Estimated by a model fitted to DFT

| compound | symmetry | system | method | remark | result |
|---|---|---|---|---|---|
| polar orthorhombic HfO2 | - | Sr_Hf-W_Hf complex | ML-predicted HSE06 | shallow levels aren't counted | transition level above valence band (-2/-3) 5.12 eV |
| SiC | P63mc | Na hopping via vacancies, 4H, on Si's site, paired with a vacancy of Si, charge +1 | ML-estimated r2SCAN | - | hopping barrier for long-range diffusion 4.61 eV |